Estimated by a model fitted to DFT

Sc(0001) on TiB(210) (FeB structure)
functional: ML-r2SCAN+rVV10
remark: this method has passed no lab check, and failed one on pairs that react
work of separation: 3.29 J/m²

VB2(10-12) [P6/mmm] deposited on CdSnAs2(100) [I-42d]
functional: ML-r2SCAN+rVV10
remark: this method failed a lab check: work of separation
work of separation: 2 J/m²

BiInO3(100) [Pna2_1] deposited on ZnGa2O4(110) [Fd-3m]
functional: ML-r2SCAN+rVV10
work of separation: 2.44 J/m²

PtAl(110) [P2_13] deposited on Mg2Sn(110) [Fm-3m]
functional: ML-r2SCAN+rVV10
remark: this method failed a lab check: work of separation
work of separation: 2.43 J/m²

Ta2C(0001) [P-3m1] deposited on BaSiO3(001) [P2_12_12_1]
functional: ML-r2SCAN+rVV10
remark: this method failed a lab check: work of separation
work of separation: 0.97 J/m²

V3Ge(100) [Pm-3n] deposited on Cs2ZrCl6(100) [Fm-3m]
functional: ML-r2SCAN+rVV10
remark: this method failed a lab check: work of separation
work of separation: 0.36 J/m²

YIr2(110) [Fd-3m] deposited on Sb(0001) [R-3m]
functional: ML-r2SCAN+rVV10
work of separation: 2.5 J/m²

Hf(0001) [P6_3/mmc] deposited on Nb2Se9(010) [P-1]
functional: ML-r2SCAN+rVV10
remark: this method failed a lab check: work of separation
work of separation: 3.3 J/m²

Cmcm ZrTe5(010) on Fm-3m Ir(100)
functional: ML-r2SCAN+rVV10
work of separation: 1.96 J/m²

Be(0001)/TiSi-ended Mn5Si3-type Ti5Si3(10−11) interface
functional: ML-r2SCAN+rVV10
remark: this method has passed no lab check, and failed one on pairs that react
work of separation: 2.6 J/m²

P63/mmc NiAs(10-11) on P21/c Ca3WO6(001)
functional: ML-r2SCAN+rVV10
remark: this method failed a lab check: work of separation
work of separation: 1.34 J/m²

Pm-3m ScAl3(110) on P6222 NbGe2(10-10)
functional: ML-r2SCAN+rVV10
work of separation: 2.96 J/m²